Surrogate-model predictions for known or invented materials (not first-principles results):

With ML-r²SCAN+rVV10 with HSE06 band edges, we obtain for Cu3Au(111) on SiC(11−20) (4H structure) an electron barrier of 1.62 eV. Calculations on a Ta(110)/YF3(010) (β-YF3 type) stack with ML-r²SCAN+rVV10 with HSE06 band edges yield an electron barrier of 3.37 eV. Calculations on Hf(0001) on PbF2(110) (fluorite structure) with ML-r²SCAN+rVV10 with HSE06 band edges yield an electron barrier of 2.06 eV. With ML-r²SCAN+rVV10 with HSE06 band edges, we obtain for a W(110)/Bi2O3(010) (bismite type) stack an electron barrier of 1.04 eV. With ML-r²SCAN+rVV10 with HSE06 band edges, we obtain for CuPd(110) on InTaO4(010) (wolframite structure) an electron barrier of 2.20 eV. Calculations on Sb(0001) on MgGa2O4(001) (spinel structure) with ML-r²SCAN+rVV10 with HSE06 band edges yield an electron barrier of 1.91 eV. With ML-r²SCAN+rVV10 with HSE06 band edges, we obtain for a Hf(0001)/KBr(001) (rock salt type) stack an electron barrier of 1.40 eV. With ML-r²SCAN+rVV10 with HSE06 band edges, we obtain for Hf(0001) on ScPO4(100) (zircon structure) an electron barrier of 1.69 eV. With ML-r²SCAN+rVV10 with HSE06 band edges, we obtain for a Mo(110)/BeO(11−20) (wurtzite type) stack an electron barrier of 4.96 eV. Calculations on a Tl(0001)/Bi2O3(010) (bismite type) stack with ML-r²SCAN+rVV10 with HSE06 band edges yield an electron barrier of 1.01 eV. Calculations on a Cu3Au(111)/GaPO4(01−12) (berlinite type) stack with ML-r²SCAN+rVV10 with HSE06 band edges yield an electron barrier of 2.58 eV. Calculations on a Fe(110)/SrMoO4(112) (scheelite type) stack with ML-r²SCAN+rVV10 with HSE06 band edges yield an electron barrier of 0.84 eV. With ML-r²SCAN+rVV10 with HSE06 band edges, we obtain for a Bi(0001)/Zr-terminated SrZrO3(010) (orthorhombic perovskite type) stack an electron barrier of 2.63 eV. Calculations on a Hf(0001)/Ta2O5(111) (B-type pentoxide type) stack with ML-r²SCAN+rVV10 with HSE06 band edges yield an electron barrier of 0.55 eV. Calculations on a Pb(001)/BeAl2O4(101) (olivine type) stack with ML-r²SCAN+rVV10 with HSE06 band edges yield an electron barrier of 4.61 eV. Calculations on a CuPd(110)/CaWO4(001) (scheelite type) stack with ML-r²SCAN+rVV10 with HSE06 band edges yield an electron barrier of 1.49 eV. Calculations on Cu(111) on CaCO3(10−14) (calcite structure) with ML-r²SCAN+rVV10 with HSE06 band edges yield an electron barrier of 3.73 eV. With ML-r²SCAN+rVV10 with HSE06 band edges, we obtain for an Al(111)/SrF2(110) (fluorite type) stack an electron barrier of 2.62 eV. With ML-r²SCAN+rVV10 with HSE06 band edges, we obtain for a CuPd(110)/BaO-terminated BaTiO3(001) (cubic perovskite type) stack an electron barrier of 1.97 eV. Calculations on a Cd(0001)/GeO2(110) (rutile structure) stack with ML-r²SCAN+rVV10 with HSE06 band edges yield an electron barrier of 0.22 eV. With ML-r²SCAN+rVV10 with HSE06 band edges, we obtain for Pt(111) on BaO-ended BaZrO3(001) (cubic perovskite structure) an electron barrier of 2.58 eV. With ML-r²SCAN+rVV10 with HSE06 band edges, we obtain for a Rh(001)/LaGaO3(010) (orthorhombic perovskite type) stack an electron barrier of 3.01 eV. Calculations on a TiAl(101)/NaTaO3(010) (orthorhombic perovskite type) stack with ML-r²SCAN+rVV10 with HSE06 band edges yield an electron barrier of 0.02 eV. Calculations on an Al(111)/ZnO(11−20) (wurtzite type) stack with ML-r²SCAN+rVV10 with HSE06 band edges yield an electron barrier of -0.31 eV.